Estimates for ideal, clean interfaces

Fm-3m YP(100) on I4/mmm Ba2ZnN2(110) | ML-r²SCAN+rVV10 (remark: this method failed a lab check: work of separation) | work of separation per unit area: 0.97 J m⁻²
Bi2O2Se(101) on top of Dy2O2Te(101) | ML-r²SCAN+rVV10 | work of separation per unit area: 1.48 J m⁻²
Pnma NiSi(011) on P4/nmm LaSF(101) | ML-r²SCAN+rVV10 (remark: this method failed a lab check: work of separation) | work of separation per unit area: 1.07 J m⁻²
Pt(100) on top of NaBr(110) | ML-r²SCAN+rVV10 (remark: this method failed a lab check: work of separation) | work of separation per unit area: 0.79 J m⁻²
Fm-3m InTe(110) on Cmcm YGe3(010) | ML-r²SCAN+rVV10 | work of separation per unit area: 1.65 J m⁻²
Pm-3m HoTl(110) on Fm-3m NdTe(100) | ML-r²SCAN+rVV10 | work of separation per unit area: 1.18 J m⁻²
TaO2(100) on top of Mg2Sn(110) | ML-r²SCAN+rVV10 (remark: this method failed a lab check: work of separation) | work of separation per unit area: 1.24 J m⁻²
LiZn(110) on top of LaTe(100) | ML-r²SCAN+rVV10 | work of separation per unit area: 1.01 J m⁻²
Pnma Sb2Se3(100) on P4/nmm BiOBr(001) | ML-r²SCAN+rVV10 | work of separation per unit area: 0.21 J m⁻²
P21/c Pt5Se4(001) on Fd-3m ZrW2(110) | ML-r²SCAN+rVV10 | work of separation per unit area: 3.62 J m⁻²
R-3m KLaO2(10-14) on P63mc CdSe(11-20) | ML-r²SCAN+rVV10 | work of separation per unit area: 0.59 J m⁻²
Al(111) on top of VNi3(101) | ML-r²SCAN+rVV10 | work of separation per unit area: 4.28 J m⁻²
Pt3Ge(112) on top of CoPt(001) | ML-r²SCAN+rVV10 | work of separation per unit area: 4.21 J m⁻²
KCl(110)–Ag(111) interface | ML-r²SCAN+rVV10 (remark: this method failed a lab check: a work of adhesion's change between two substrates) | interface separation energy: 0.43 J m⁻²
Nb3Se4(11-20) on top of IrO2(101) | ML-r²SCAN+rVV10 | work of separation per unit area: 1.73 J m⁻²
TaB2(10-12) on top of Ca2PI(10-14) | ML-r²SCAN+rVV10 (remark: this method failed a lab check: work of separation) | work of separation per unit area: 1.59 J m⁻²